Estimated by a model fitted to DFT

[ML-predicted r2SCAN+rVV10] I4/mcm Ta5Ge3(101) on P42/mnm MoO2(100): ideal work of separation = 2.5 J/m2
[ML-predicted r2SCAN+rVV10] TaS₂(0001) deposited on CaS(100) (remark: this method failed a lab check: work of separation): ideal work of separation = 0.4 J/m2
[ML-predicted r2SCAN+rVV10] Fm-3m Rh(111) on P6/mmm HfB2(11-20): ideal work of separation = 5.3 J/m2
[ML-predicted r2SCAN+rVV10] Nb₂Se(100) deposited on Ac(111): ideal work of separation = 1.9 J/m2
[ML-predicted r2SCAN+rVV10] Pm-3m FeNi3(110) on P4/mbm Nb3Si2(110): ideal work of separation = 5.2 J/m2
[ML-predicted r2SCAN+rVV10] YZn(100) deposited on Rh(110): ideal work of separation = 5 J/m2
[ML-predicted r2SCAN+rVV10] Cu₃Al(021) deposited on Fe₃Al(100): ideal work of separation = 3.3 J/m2
[ML-predicted r2SCAN+rVV10] Ir₃Si(001) deposited on LuPd(100): ideal work of separation = 5.1 J/m2